Machine-learning estimates, not calculations

With surrogate HSE06, we obtain for a Ti atom occupying a Si site beside Ga on the C site in 4H-SiC (remark: shallow levels aren't counted) an energy of the +2/+1 transition above the valence band top of 0.17 eV.
Calculations on a nearest-neighbor pair of interstitial O and an extra, interstitial Cu atom in monoclinic HfO2 (P21/c) with estimated HSE06 (remark: shallow levels aren't counted) yield a transition level above valence band (0/-1) of 2.96 eV.